Rough figures, taken from calculations and perturbed at random

monoclinic HfO2 (P21/c), La on Hf's site next to interstitial H by approximate HSE06 -> binding energy for La_Hf[-] + H_i[-] -> (La_Hf–H_i)[2-] (energy released on pairing) 0.6 eV